* film of Zn(0001) on PtSi(111): ML-r2SCAN+rVV10 (remark: this method failed a lab check) ideal work of separation 1.7 J/m^2
* NdWN₃ (R3c): ML-DFT-HSE06 high-frequency dielectric constant ε_∞ 10
* I41/amd MoB(001) on Fm-3m SrO(100): ML-r2SCAN+rVV10 with HSE06 band edges (remark: this method failed a lab check) φ_Bn 2.1 eV
* (301)-oriented SrAu₁₂ surface (I4/mmm): an ML model of the study of adsorption in HSE06 (starting from r2SCAN's structures) E_ads of OH (HSE06) 0.2 eV
* P63/mmc MoTe2(0001) on Cmcm ScGe2(010): ML-r2SCAN+rVV10 (remark: this method failed a lab check) ideal work of separation 0.9 J/m^2
* La₂CuGe₂ (C2/m): ML-DFT-HSE06 estimated bandgap energy 0.0 eV
* film of Cu(111) on Sn-terminated CaSnO₃(010): ML-r2SCAN+rVV10 with HSE06 band edges φ_Bn 1.4 eV
* Sc₈MgNi₂ (C2/m), paired Ni-on-Mg and Mg-on-Ni antisites, charge: 0: ML-DFT-r2SCAN formation energy of a pair of neighbouring anti-site defects 0.5 eV
* AgAlS2 (I-42d): ML-r2SCANh static k value 7
* Y₆AuTe₅ (P3̄m1): ML-r2SCAN+D4 shear elastic modulus 31 GPa
* Ni₃Sr/a-SiO₂ interface: ML-DFT-r2SCAN (remark: a learned potential made the glass) rigid work of separation 1.7 J/m^2
* film of Zn(0001) on MgF₂(100): ML-r2SCAN+rVV10 (remark: this method failed a lab check) ideal work of separation 0.2 J/m^2
* CuAu(101) on PbWO4(101) (scheelite structure): ML-r2SCAN+rVV10 (remark: this method failed a lab check) ideal work of separation 0.6 J/m^2
* Np₂NiSnAs₃ (Pmmn): ML-r2SCAN+rVV10, quasi-harmonic to first order r2SCAN-calculated average linear thermal expansivity at T = 300 K 12 ppm/°C
* (103)-oriented SmMnCo surface (Imma): ML-DFT-r2SCAN specific surface energy 1.3 J/m^2
* C₁₄H₁₁N₃O₄ (P2₁): ML-r2SCAN+rVV10 effective mass of a hole (m*_h) 9 m_e